Estimates, from a fitted model

ML-estimated band gap [eV]:
Ho₃TlAg₁₂Te₁₁ 0.66
AlS 2.64
SI₄ 1.62
SiNi₀.₀₅Fe₀.₉₅ 0.07
B₀.₀₆Ga₀.₉₄As 1.39
Mo0.16W0.84Se2 1.61
Lu₀.₃Yb₀.₇VO₄ 3.68
GaSiAgSe₃.₆S₀.₄ 2.62
CePS 0.73
Sb1.7Cu0.3S3 (Pnma) 1.21
Bi₂Te₀.₀₆Se₂.₉₄ 0.39
LaPd3O4 0.48
TlGaS0.02Te1.98 0.97
CsDyMgS₃ 3.59
Cu0.08K0.92CrSe2 1.14
ordered LiSe₀.₅S₁.₅ 2.21
NaI₀.₀₂Cl₀.₉₈ 8.11
Al₀.₉₂B₀.₀₈As 2.05
BaCu1.68In0.32P2 0.92
GdBiW₂O₉ 3.49
Br₄SeO (P1̄) 2.20
Mg2Ge0.8Si0.2Se4 2.15
SnSe₀.₀₃S₀.₉₇ 1.10
In₀.₁₇Ga₀.₈₃N 2.72